ML estimates (not first-principles results)

monolayer WSe2 on TaN(100)
functional: ML-r2SCAN+rVV10 with HSE06 band edges
remark: this method failed a lab check
electron barrier height: 0.44 eV